# Learned estimates of DFT results for possibly hypothetical materials (not simulated directly)

Task: estimate the ML-r²SCAN+rVV10 result for SrSe (strontium selenide) (space group I-43m, cubic).
Answer: estimated smallest direct gap 2.88 eV

Task: estimate the ML-PBE0 result for SrCaHf7O16 (space group P1, triclinic).
Answer: estimated smallest direct gap 6.70 eV

Task: estimate the ML-r2SCAN meta-GGA result for MgB26 (space group P-4n2, tetragonal).
Answer: estimated smallest direct gap 1.79 eV

Q: What does ML-HSE06 hybrid DFT give for Ca2P2S6 (space group P21/m, monoclinic)?
A: The estimated smallest direct gap is 3.85 eV.

Q: What does ML-HSE06 hybrid DFT give for KGdSi(CN2)4 (space group Pc, monoclinic)?
A: The estimated smallest direct gap is 5.20 eV.

Q: What does ML-r2SCAN meta-GGA give for RaAsF5 (space group P-1, triclinic)?
A: The estimated smallest direct gap is 5.86 eV.

Task: estimate the ML-r²SCAN+rVV10 result for K2CeInCl6 (space group Fm-3m, cubic).
Answer: estimated smallest direct gap 1.65 eV

Q: What does ML-r2SCAN meta-GGA give for Li2Al2Se3O (space group C2)?
A: The estimated smallest direct gap is 3.64 eV.

Task: estimate the ML-HSE06 hybrid DFT result for Ra2ZrPoO6 (space group Fm-3m, cubic).
Answer: estimated smallest direct gap 3.81 eV

Q: What does ML-r2SCAN meta-GGA give for AgV3O6(SeO3)2 (space group P63)?
A: The estimated smallest direct gap is 1.89 eV.

Task: estimate the ML-r²SCAN+rVV10 result for Na3BiS3 (space group P213, cubic).
Answer: estimated smallest direct gap 2.69 eV

Q: What does ML-r²SCAN+U give for ZnFeRhS4 (space group Imma, orthorhombic)?
A: The estimated smallest direct gap is 0.61 eV.